Within an ML model of a learned potential, amorphous Al32Sr28Ta21S19 oxide is found to have a volumetric mass density of 4.5 g/cm3.
Within ML-r2SCAN+rVV10 with HSE06 band edges, a Co(0001)/ZnF2(110) (rutile structure) stack is found to have an electron injection barrier of 1.7 eV.
Within ML-r2SCAN meta-GGA, an YAu/ZnO(0001) Schottky junction is found to have an interfacial energy per unit area (γ_int) of -4.2 J/m².
Within ML-r2SCAN+rVV10 with HSE06 band edges, Te on Se's site in Ag2Bi2TeSe3 (space group Pnma) (in the growth that favours it most) (remark: further charges may be stable) is found to have a formation energy for EF in the middle of the band gap of 0.1 eV.
Within ML-r2SCAN+U, UCrLaO6 (space group F222, orthorhombic) is found to have an average electron effective mass of 21 m_0.
The (021) surface of ThTe2Br (space group Cmcm) was studied in ML-r2SCAN+rVV10, where its vacuum work function equals 4.9 eV.
Mn4CaO8 (space group P-3m1, trigonal) was studied in ML-r2SCAN+U and HSE06, where its static dielectric constant κ equals 11.
Al on the Si site in SiC (space group P6_3mc, hexagonal) was studied in an ML model of the study of a defect (r2SCAN, against HSE06's band edges) (remark: further charges may be stable), where its mid-gap defect formation energy in the most favourable chemical-potential limit equals 0.7 eV.
Within ML-r2SCAN meta-GGA, the (110) surface of Ca2CuSi4Pd (space group P21212) is found to have a surface energy σ of 1.0 J/m².
SnCu2Te2 (space group C2/c, monoclinic) was studied in ML-r2SCAN+rVV10, where its bulk modulus K equals 43 GPa.
the junction between InAlN (In content 25%) and AlN, (0001) orientation, at the in-plane lattice constant of AlN was studied in ML-HSE06+SOC (remark: this method failed a lab check), where its conduction-band offset (AlN minus In0.25Al0.75N) equals 1.5 eV.
Ga4Al2Sr3O12 (space group Cmce, orthorhombic) was studied in ML-r2SCAN and r2SCAN+rVV10, where its high-frequency dielectric constant equals 3.1.